Machine-learning estimates, not calculations

Crystal, Space group, Case, Method, Remark, Result
HfZrO4, Pc, "complex of a single Sr atom replacing Hf and one P atom in place of a host Zr atom at nearest-neighbour separation, an ordered alloy", ML-HSE06, shallow levels aren't counted, E(+1/-1) − E_VBM 1.31 eV
GaP, -, "diffusing C interstitials, q = -1, zinc-blende", surrogate r2SCAN, -, migration barrier 0.97 eV